Estimated by a model fitted to DFT

## P2_1/c Pd7Se2 (001) grown on Fm-3m AgCl (100)
surrogate r2SCAN+rVV10 results
remark: this method failed a lab check: work of separation
work of separation per unit area: 1.14 J/m2

## P6_3/mmc Ti (10-10) grown on F-43m GaSb (110)
surrogate r2SCAN+rVV10 results
remark: this method failed a lab check: work of separation
work of separation per unit area: 2.83 J/m2

## Pnma Nb2C (100) grown on R-3c Ni3C (01-12)
surrogate r2SCAN+rVV10 results
work of separation per unit area: 4.52 J/m2

## P6_3/mcm Hf5Ge3 (10-11) grown on P4/mmm NbRu (111)
surrogate r2SCAN+rVV10 results
work of separation per unit area: 4.28 J/m2

## Pm-3m MgAu (100) grown on P6_3/mmc RhTe (10-11)
surrogate r2SCAN+rVV10 results
work of separation per unit area: 2.29 J/m2

## Fe (110)/CdF2 (111) (fluorite structure) interface
surrogate r2SCAN+rVV10 results
remark: this method failed a lab check: a work of adhesion's change between two substrates
interface separation energy: 1.24 J/m2

## Fm-3m CaF2(111) on P42/mnm FeF2(001)
surrogate r2SCAN+rVV10 results
work of separation per unit area: 0.91 J/m2

## Fm-3m Co2FeAl (110) grown on Fd-3m PrPt2 (100)
surrogate r2SCAN+rVV10 results
work of separation per unit area: 3.39 J/m2

## Fm-3m PrH2 (111) grown on P6/mmm CoSn (0001)
surrogate r2SCAN+rVV10 results
work of separation per unit area: 2.46 J/m2

## Fm-3m MgSe(100) on Fm-3m SnF3(100)
surrogate r2SCAN+rVV10 results
work of separation per unit area: 0.53 J/m2

## P42/mnm IrO2(110) on I4/mmm Ca4P2O(001)
surrogate r2SCAN+rVV10 results
remark: this method failed a lab check: work of separation
work of separation per unit area: 1.68 J/m2

## Fm-3m SrSe (100) grown on Pn-3m Ag2O (100)
surrogate r2SCAN+rVV10 results
work of separation per unit area: 1.33 J/m2

## I-42d CuAlS2(110) on Cmc21 K2Se3(100)
surrogate r2SCAN+rVV10 results
work of separation per unit area: 0.81 J/m2

## Cmmm Nb5B6 (010) grown on Pmc2_1 AlGaN2 (010) [wurtzite (10-10)]
surrogate r2SCAN+rVV10 results
remark: this method failed a lab check: work of separation
work of separation per unit area: 3.1 J/m2

## P6/mmm SrPd5 (10-10) grown on R-3m CdCN2 (01-12)
surrogate r2SCAN+rVV10 results
remark: this method failed a lab check: work of separation
work of separation per unit area: 1.14 J/m2

## P63/mmc Be(0001) on Pm-3m HoRh(111)
surrogate r2SCAN+rVV10 results
work of separation per unit area: 3.21 J/m2

## I4/mcm Ni2B (101) grown on Fd-3m TiW (100) [bcc (100)]
surrogate r2SCAN+rVV10 results
work of separation per unit area: 5.16 J/m2

## Cmcm Nb2B3 (010) grown on I-42d CuGaSe2 (101)
surrogate r2SCAN+rVV10 results
remark: this method failed a lab check: work of separation
work of separation per unit area: 2.57 J/m2

## Fm-3m TaC (100) grown on C2/m Ni3Sn4 (001)
surrogate r2SCAN+rVV10 results
work of separation per unit area: 1.8 J/m2

## I4/mcm W5Si3 (101) grown on P4/ncc Sr3SiO5 (110)
surrogate r2SCAN+rVV10 results
remark: this method failed a lab check: work of separation
work of separation per unit area: 1.63 J/m2

## Fm-3m Ir2P (110) grown on Pm-3m Pd3Sn (110)
surrogate r2SCAN+rVV10 results
work of separation per unit area: 3.67 J/m2

## P4/mmm CoPt(101) on Fm-3m LiBr(110)
surrogate r2SCAN+rVV10 results
remark: this method failed a lab check: work of separation
work of separation per unit area: 0.66 J/m2

## Fm-3m Th (100) grown on Im-3m V (100)
surrogate r2SCAN+rVV10 results
work of separation per unit area: 2.67 J/m2

## Pnma Co2Si (100) grown on Pm-3m YAg (100)
surrogate r2SCAN+rVV10 results
work of separation per unit area: 4.37 J/m2